Surrogate-model predictions

Crystal	Symmetry	Case	Functional	Result
rutile SnO2	P42/mnm	Si–Sc complex (Si_Sn–Sc_Sn)	estimated DFT-HSE06	binding energy (positive means attraction) for (Sc_Sn-Si_Sn) (q = +1) formed from Sc_Sn (q = 0) + Si_Sn (q = +1) 0.77 eV
theta-Al2O3	-	Fe–F complex (Fe_i–F_O)	estimated DFT-HSE06	binding energy (positive means attraction) for EF at midgap -0.53 eV